Machine-learning estimates, not calculations

Crystal, Space group, System, Method, Remark, Result
m-ZrO2, -, complex of substitutional lanthanum on the zirconium sublattice and a nitrogen atom at an interstitial site, estimated HSE06, shallow levels aren't counted, energy of the +2/+1 transition above the valence band top 1.23 eV
bixbyite In2O3, -, Be_In-N_O complex, ML-estimated HSE06, shallow levels aren't counted, ε(+1/-1) referenced to the valence band edge 2.4 eV
wurtzite AlN, -, P at a site normally held by N as a nearest neighbour of Li substituting for Al, ML-estimated HSE06, shallow levels aren't counted, +2/0 ionization level above the VBM 1.69 eV
periclase (MgO), -, Sn at a Mg site beside Nb in place of one Mg atom, surrogate HSE06, shallow levels aren't counted, E(-1/-2) − E_VBM 6.35 eV
cubic GaAs, -, As on Ga's site next to Ba on Ga's site, ML-HSE06, shallow levels aren't counted, transition level above valence band (+1/0) 0.84 eV
h-BN, P63/mmc, Sn occupying one B site immediately neighbouring a single Ga atom replacing B, ML-predicted HSE06, shallow levels aren't counted, -1/-2 ionization level above the VBM 5.48 eV
diamond cubic Si, Fd-3m, Sc_Si substitution next to a Co interstitial, estimated HSE06, shallow levels aren't counted, energy of the +1/0 transition above the valence band top 0.09 eV
litharge-type SnO, -, yttrium atom occupying a tin site paired with interstitial chlorine, estimated HSE06, shallow levels aren't counted, +2/0 thermodynamic level (from VBM) 0.18 eV
"In0.5Ga0.5As, with In and Ga in alternate (001) planes (the real alloy is mostly random)", -, La on In's site next to Nb on In's site, surrogate HSE06, shallow levels aren't counted, thermodynamic charge transition level (+2/0) from the valence band 0.3 eV
α-Al2O3, -, lithium atom at an interstitial site beside hafnium replacing an aluminum atom, surrogate HSE06, shallow levels aren't counted, "+2/+1 level, VBM-referenced 6.08 eV"
C, Fd-3m, O_C-C_i pair, ML-estimated HSE06, shallow levels aren't counted, "+2/+1 level, VBM-referenced 0.31 eV"
monoclinic HfO2, -, first-neighbour pair formed by a single C atom replacing O and the As-on-Hf substitution, ML-HSE06, shallow levels aren't counted, energy of the +3/+1 transition above the valence band top 2.89 eV
tetragonal GeO2, -, complex of Sr at a site normally held by Ge and the N_O substitutional defect at nearest-neighbour separation, ML-HSE06, shallow levels aren't counted, ε(+1/0) referenced to the valence band edge 1.56 eV
diamond-cubic Ge, Fd-3m, single Cl interstitial and one N atom in an interstitial position side by side, estimated HSE06, shallow levels aren't counted, "+2/0 level, VBM-referenced 0.03 eV"
"crystalline InGaZnO4, with Ga and Zn ordered in rows", -, Zn-on-Ga substitution immediately neighbouring the O interstitial, ML-HSE06, shallow levels aren't counted, thermodynamic charge transition level (+1/0) from the valence band 0.35 eV
"SiGe, ordered as zinc blende (the real alloy is random)", -, nearest-neighbour configuration of one Be atom in an interstitial position and C at a site normally held by Ge, ML-estimated HSE06, shallow levels aren't counted, transition level above valence band (+2/+1) 0.04 eV
cubic GaP, -, complex of antimony on the gallium site and a lithium interstitial, ML-estimated HSE06, shallow levels aren't counted, thermodynamic +3/+1 level above the valence band 0.8 eV
tetragonal rutile SnO2, -, In on Sn's site next to interstitial Cl, estimated HSE06, shallow levels aren't counted, transition level above valence band (+1/0) 0.76 eV
HfZrO4, Pc, "Cd on Zr's site next to interstitial H, an ordered alloy", ML-predicted HSE06, shallow levels aren't counted, transition level above valence band (-1/-3) 4.34 eV
alpha-quartz SiO2, P3221, Cu_Si substitutional defect adjacent to Li at a site normally held by Si, ML-predicted HSE06, shallow levels aren't counted, transition level above valence band (+1/0) 0.93 eV
rhombohedral LaAlO3, -, V_Al vacancy beside In on the La site, ML-estimated HSE06, shallow levels aren't counted, 0/-1 thermodynamic level (from VBM) 1.12 eV
zinc-blende InP, -, one Fe atom in place of a host In atom in the first coordination shell of the V_In defect, surrogate HSE06, shallow levels aren't counted, energy of the -1/-2 transition above the valence band top 0.7 eV
4H-SiC, -, interstitial Be next to interstitial N, ML-predicted HSE06, shallow levels aren't counted, transition level above valence band (+1/-1) 2.89 eV
hexagonal La2O3, -, Ge at a site normally held by La and Nb substituting for La on neighbouring sites, surrogate HSE06, shallow levels aren't counted, -3/-5 ionization level above the VBM 5.24 eV